README: all listed values are machine-learned estimates of what the stated method would give and should not be cited as calculations or measurements. Some random noise has been added.

ML-predicted r²SCAN predicts the best-site segregation energy (interface minus semiconductor interior) for Se on a host lattice site at the interface of PtGe₂ (CaCl2 type) on Si(110) (remark: an idealized interface) to be -2.6 eV.
For the TiSi (FeB type)/SiGe(001) heterointerface hosting one Ni atom in an interstitial position (remark: an idealized interface), we find the ML-predicted r²SCAN energy of segregation (dopant at the optimal interface site minus dopant in the semiconductor) to be about -2.21 eV.
Going by ML-predicted r²SCAN, the interface segregation energy (referenced to the dopant inside the semiconductor, negative if the best interface site attracts it) for Se occupying one Si site at the plane of contact between Y₂In (relaxed from COD 1539401) and Si(001) (remark: an idealized interface) should be about -2.9 eV.
The short answer is that the ML-predicted r²SCAN segregation energy (energy change on moving the dopant from inside the semiconductor to its most stable interface site) for the H_i defect where La (fcc) meets Si(001) (remark: an idealized interface) is -1.8 eV.
Property: interfacial segregation energy; system: a single B atom replacing Si in the interfacial region of PdSn₄ (relaxed from COD 1536196)/Si(110) (remark: an idealized interface); ML-predicted r²SCAN value: -0.6 eV.
Next is an interstitial Hf atom at the buried interface of ErAs-covered Si(001) (remark: an idealized interface), where ML-predicted r²SCAN puts the segregation energy (dopant energy at the best interface site minus that inside the semiconductor) at -3.3 eV.
For Ru (hcp) on Ge(111) with interstitial Ag at the interface (remark: an idealized interface), the ML-predicted r²SCAN bulk-to-interface segregation energy is -2.1 eV.
Property: best-site segregation energy; system: the TiSi/SiGe(001) interface with one Mn atom in an interstitial position (remark: an idealized interface); ML-predicted r²SCAN value: -3.66 eV.
The segregation energy (dopant energy at the best interface site minus that inside the semiconductor) that ML-predicted r²SCAN assigns to S substituting for Si placed at the W-on-SiGe(001) interface (remark: an idealized interface) is -2.74 eV.
The interface segregation energy obtained with ML-predicted r²SCAN for the F_i defect at the boundary between Si(111) and a film of RhSn (remark: an idealized interface) is about -1.5 eV.
In the case of an interface between Bi and Ge(001) containing the Zr interstitial (remark: an idealized interface), the bulk-to-interface transfer energy (dopant energy at the best interface site minus that in the semiconductor) from ML-predicted r²SCAN is -1.5 eV.
Note that the ML-predicted r²SCAN interface segregation energy (lowest-energy interface site minus semiconductor bulk site) for one Co atom in an interstitial position placed at the Pt (fcc)-on-Ge(110) interface (remark: an idealized interface) is -1.84 eV.
Estimated segregation energy for interstitial vanadium in the interfacial region of Mo₃Si/Ge(111) (remark: an idealized interface) (ML-predicted r²SCAN): -3.43 eV.
Modelling interstitial Na located at the SiGe(110)/Ga boundary (remark: an idealized interface) with ML-predicted r²SCAN, one finds that the bulk-to-interface transfer energy (dopant energy at the best interface site minus that in the semiconductor) is -2.1 eV.
The ML-predicted r²SCAN number for the energy of segregation (dopant at the optimal interface site minus dopant in the semiconductor) of the Li_i defect at the interface that SiGe(001) forms with ZrGe (remark: an idealized interface) is -1.1 eV.
For a system consisting of a single Zn interstitial at the plane of contact between VIr and Si(111) (remark: an idealized interface), the ML-predicted r²SCAN bulk-to-interface segregation energy is -2.1 eV.
